Estimates, from a fitted model

# ML-estimated elastic constant C11 [GPa]; ML-estimated Debye θ [K]; ML-estimated formation enthalpy [eV atom⁻¹]; ML-estimated volume per atom [Å³]; ML-estimated highest optical phonon frequency [cm⁻¹]
PtRb2Br6 is 20.5, 124, -1.19, 31.6, 238
Ga0.4Al1.6O3 is 395, 837, -3.24, 9.14, 818
Al2Mg3Ge3O12 is 273, 665, -2.75, 9.87, 913
Sm3AsSe3 is 121, 243, -1.98, 26.9, 208
AlSe is 102, 243, -0.98, 24.3, 445
F2 is 6.3, 157, -0.22, 15.15, 1108
SCl6 is 11.1, 154, -0.29, 26.9, 663
Ir0.7Cr0.3O2 is 364, 484, -1.18, 10.27, 767
RhRu0.08Ge (No. 198) is 259, 359, -0.53, 14.45, 292
Sn0.4Bi0.6 is 66, 130, -0.05, 31.3, 115
ordered K0.5Rb0.5Br is 34.1, 149, -2.03, 38.7, 116
DyHO2 (P63/mmc) is 206, 390, -2.90, 11.15, 2310
VTaHo is 133, 180, 0.00, 20.6, 255
Ir2HoB2Si is 331, 343, -0.77, 13.29, 808
MnCaF6 is 51, 311, -3.16, 14.63, 641
RbNaBr2 is 35.6, 165, -1.95, 33.9, 138